Surrogate-model predictions

Compound  Method  Remark  Interfacial work of separation [J/m²]
face-centered cubic Pd(111) on an α-BaCu$_2$Se$_2$(001) substrate  ML-estimated r²SCAN+rVV10  this method failed a lab check: work of separation  2.25
cubic Xe(111) on a monoclinic Nb$_2$O$_5$(100) substrate  ML-estimated r²SCAN+rVV10  -  0.16
orthorhombic CuSe$_2$(010) on a monoclinic Ga$_4$GeO$_8$(20-1) substrate  ML-estimated r²SCAN+rVV10  this method failed a lab check: work of separation  0.27
orthorhombic ZrSi(111) on an orthorhombic V$_2$B$_3$(010) substrate  ML-estimated r²SCAN+rVV10  -  3.54
cubic CdS(110) on a monoclinic TiS$_3$(001) substrate  ML-estimated r²SCAN+rVV10  -  0.27
face-centered cubic Pt(111) on an orthorhombic BaCu$_2$S$_2$(001) substrate  ML-estimated r²SCAN+rVV10  this method failed a lab check: work of separation  2.28
cubic SrO(100) on a scheelite-type CaWO$_4$(001) substrate  ML-estimated r²SCAN+rVV10  -  0.71
bct In(101) on a cubic RuGe(100) substrate  ML-estimated r²SCAN+rVV10  this method failed a lab check: work of separation  2.12
hexagonal Mg(10-10) on a MgCu2-type HfMo$_2$(100) substrate  ML-estimated r²SCAN+rVV10  -  2.84
tetragonal TiSb$_2$(101) on a tetragonal Zr$_3$Si(100) substrate  ML-estimated r²SCAN+rVV10  -  2.82
Be(0001)/S-ended 211 MAX-structured Ti$_2$SC(0001) interface  ML-estimated r²SCAN+rVV10  this method has passed no lab check, and failed one on pairs that react  1.5
tetragonal TiAlN$_2$(001) [rock salt (100)] on an orthorhombic V$_3$B$_4$(112) substrate  ML-estimated r²SCAN+rVV10  -  2.78